Task: estimate the ML-r2SCAN+rVV10 result for the β-W(100)/Cu3Al(001) interface.
Answer: contact potential difference 0.3 eV

Q: What does ML-r2SCAN+rVV10 give for Pt(111) on Mo-ended MoB2(0001) (rhombohedral MoB2 structure) (remark: this method failed a lab check)?
A: The work of adhesion (limited to the metal's work of cohesion) is 4.3 J/m^2.